Hf<sub>4</sub>AuGaC<sub>2</sub> (hafnium gold gallium carbide) (#187)
functional: ML-r2SCAN
shear modulus: 87 GPa

gallium-arsenic-selenium glass (22 at.% Ga, 39 at.% As and 39 at.% Se)
functional: ML-r2SCAN+D3
remark: a learned potential made the glass
formation energy: -0.2 eV/atom

AlLaO<sub>6</sub>ScY (#86)
functional: ML-HSE06
formation energy: -3.5 eV per atom

PbZrO3/SrZr0.25Hf0.75O3 on KTa0.25Nb0.75O3(001)
functional: an ML model of a dielectric-dependent hybrid with spin–orbit coupling
remark: this method failed a lab check
electron barrier from the first layer into the second: 1.8 eV

Ga<sub>27</sub>N<sub>2</sub>P<sub>25</sub> (#1), neutral gallium-site vacancy, in the gallium-rich limit
functional: ML-r2SCAN
formation energy: 3.7 eV

BiNbO<sub>4</sub> (bismuth orthoniobate) (#29)
functional: ML-r2SCAN
static dielectric constant: 58

CoAs<sub>2</sub> (cobalt diarsenide) (#225), (331) facet
functional: ML-PBEsol
work function: 4.8 eV

amorphous SiO<sub>2</sub>–HfO<sub>2</sub> dielectric stack incorporating a layer of In–Ta–O with cation fractions of 50% In and 50% Ta
functional: ML-r2SCAN
remark: a learned potential made the glass; this method failed a lab check; the HfO2 is largely crystalline
threshold shift: -0.12 V

ordered Mg<sub>0.25</sub>Zn<sub>0.75</sub>Fe<sub>2</sub>O<sub>4</sub> (#5)
functional: ML-HSE06
estimated band gap: 2.8 eV

BO<sub>6</sub>Sc<sub>3</sub> (#36)
functional: ML-HSE06
electronic permittivity: 3.9

amorphous Zr0.9La0.1O1.95 on Si
functional: ML-r2SCAN with hybrid band edges
remark: a learned potential made the glass; this method failed a lab check
electron barrier: 1.2 eV

ordered In<sub>0.5</sub>Al<sub>0.5</sub>S (#9)
functional: ML-r2SCAN and r2SCAN+rVV10
electronic permittivity: 7.5

Sr<sub>2</sub>NiAgAs<sub>2</sub> (strontium nickel silver arsenide) (#187)
functional: ML-rev-vdW-DF2
formation energy: -0.8 eV per atom

beta-tricalcium dinitride
functional: ML-DD-r2SCANH
estimated band gap: 2.0 eV

HfO<sub>2</sub> with an OsNb metal gate
functional: ML-r2SCAN
remark: a learned potential made the glass; this method failed a lab check
effective work function: 3.9 eV

Cu<sub>2</sub>GeS<sub>3</sub> (copper germanium sulphide) (#44), Cu–Ge exchange defect, charge: 0
functional: ML-r2SCAN
energy to exchange two nearby atoms: 1.5 eV

Tl(0001) on BN(0001) (layered boron nitride structure)
functional: ML-r2SCAN+rVV10 with HSE06 band edges
electron barrier: 2.3 eV

LaNiSi (lanthanum nickel silicide) (#129), (101) facet
functional: ML-RPBE
adsorption energy of C by RPBE: 2.1 eV

BaIrLaLiO<sub>6</sub> (#4)
functional: ML-HSE06
electronic permittivity: 5.0

amorphous SiO<sub>2</sub>–HfO<sub>2</sub> dielectric stack incorporating a layer of P–Sc–O with cation fractions of 75% P and 25% Sc
functional: ML-r2SCAN
remark: a learned potential made the glass; this method failed a lab check; the HfO2 is largely crystalline
threshold shift: -0.39 V

amorphous Hf57Si22Al21 oxide
functional: ML-r2SCAN+rVV10
remark: a learned potential made the glass
density: 6.7 g/cm³

single-layer WSe<sub>2</sub> with a Nb<sub>0.8</sub>Si<sub>0.2</sub>O<sub>2.4</sub> overlayer
functional: ML-r2SCAN with hybrid band edges
remark: a learned potential made the glass; this method failed a lab check
electron barrier: -0.4 eV

intermetallic TiIrZn<sub>2</sub> (#225), neutral zinc-site vacancy, in the zinc-rich limit
functional: ML-r2SCAN
formation energy: 0.4 eV

Li<sub>6</sub>NiI<sub>8</sub> (lithium nickel iodide) (#225)
functional: ML-r2SCAN+U
hole mass: 1.1 m_e